* amorphous SnO₂–Al₂O₃–ZnO–HfO₂ (79.6 mol% SnO₂, 7.5 mol% Al₂O₃, 6.5 mol% ZnO, 6.5 mol% HfO₂): ML-r²SCAN (remark: a learned potential made the glass) low-frequency dielectric constant 14.3
* MgS0.3125Te0.6875/In0.5625Al0.4375As on MgS0.3125Te0.6875(001): ML-HSE06 with spin–orbit coupling (remark: this method failed a lab check) barrier height for holes going from the first layer to the second layer -0.79 eV
* single-layer BiOBr/graphite: ML-r2SCAN+rVV10 ideal work of separation (unrelaxed) 0.26 J m-2
* amorphous SiO2/HfO2 with an oxide layer of 75% Ge and 25% Ga: ML-r²SCAN (remark: a learned potential made the glass; this method failed a lab check; the HfO2 is largely crystalline) threshold voltage shift -0.006 V
* amorphous Si₄Te₂₇Se₆₉ (at.%): ML-r2SCAN with HSE06's shift (remark: a learned potential made the glass; this method failed a lab check) predicted Tauc-plot optical bandgap 0.96 eV
* C2/c Ta2O5(100) on C2/c Pd5B2(100): ML-r2SCAN+rVV10 (remark: this method failed a lab check) work of separation W_sep 1.32 J m-2
* HgSe (mercury selenide) (P3₂21, #154), migration of the mercury vacancy, ion charge: 2, path: the easiest: ML-HSE06 on a learned potential's paths E_mig 0.58 eV
* amorphous Al69Si25Hf6 oxide: ML-r2SCAN with HSE06's shift (remark: a learned potential made the glass; this method failed a lab check) predicted Tauc-plot optical bandgap 6.10 eV